A fitted model's guesses for materials that may not exist:

Calculations on MgGa2Te4 in P2/c (at 300 K) with ML-r2SCAN+rVV10 yield a median mean free path of heat-carrying phonons of 41 nm.
With ML-r2SCAN, we obtain for MgPtF6 in P-31c, trigonal a vibrational Helmholtz energy A_vib at 1000 K of -243 meV per atom.
With ML-r2SCAN, we obtain for Hf3Rh4Zn in R-3m, rhombohedral a volume per atom of 16 Å3/atom.
With ML-r2SCAN, we obtain for CoSbSe3 in Pnma a 33 component of the elastic stiffness tensor in Voigt notation of 75 GPa.
With ML-r2SCAN+rVV10, we obtain for NaTl2Bi2Te4P15 in Pc a net magnetic moment μ of 0.00 μB/atom.
Calculations on amorphous (SiO2)0.524(Al2O3)0.22(HfO2)0.256 with ML-r2SCAN+rVV10 (remark: a learned potential made the glass) yield an average nearest-neighbor bond length of 1.82 Å.
With ML-r2SCAN, we obtain for PrAl2Fe10B3 in Fm-3m, cubic (remark: 4f moments left out) a maximum local moment m_max of 2.6 μB.
With ML-r2SCAN + spin-orbit coupling, we obtain for RhCuAl2S4 in P-3, trigonal a SOC-induced valence-band spin splitting of 0.0 meV.
Calculations on VPd5 in Amm2 with ML-r2SCAN yield a 44 component of the elastic stiffness tensor in Voigt notation of 60 GPa.
With ML-r2SCAN, we obtain for Sr2Ga13Ni36Au23 in R-3m, rhombohedral an ωp,min of 2.5 eV.
With ML-r2SCAN, we obtain for ZnMo6N6 in Fm-3m, cubic an imaginary relative permittivity (2nk) at 633 nm of 26.
Calculations on Tl3BiS3 in P21/m, monoclinic with ML-r2SCAN+rVV10 shifted to the HSE06 gap yield a refractive-index anisotropy at 589 nm of 0.23.